Estimates from a network trained on simulations for real and hypothetical materials

ML-DFT (r2SCAN) run on Ti5CP4 (R-3m, #166) (remark: probably metallic, and in good metals electrons carry most of the heat) finished: theoretical minimum κL = 1.7 W m-1 K-1
ML-DFT (r2SCAN) run on Sr2BeO3 (Cmce, #64) finished: theoretical minimum κL = 1.3 W m-1 K-1
ML-DFT (r2SCAN) run on HfGeTe3 (Pnma, #62) finished: theoretical minimum κL = 0.29 W m-1 K-1
ML-r²SCAN+U run on BaGa2(P2O7)2 (C2/c, #15) finished: theoretical minimum κL = 1.4 W m-1 K-1
ML-DFT (r2SCAN) run on MgMoCa (Imma, #74) (remark: probably metallic, and in good metals electrons carry most of the heat) finished: theoretical minimum κL = 0.74 W m-1 K-1
ML-DFT (r2SCAN) run on Pd3(AsS4)2 (P-1, #2) finished: theoretical minimum κL = 0.42 W m-1 K-1
ML-DFT (r2SCAN) run on Y2ScIn2 (P4/mbm) (remark: probably metallic, and in good metals electrons carry most of the heat) finished: theoretical minimum κL = 0.61 W m-1 K-1
ML-DFT (r2SCAN) run on high carnegieite (NaAlSiO4) finished: theoretical minimum κL = 1.5 W m-1 K-1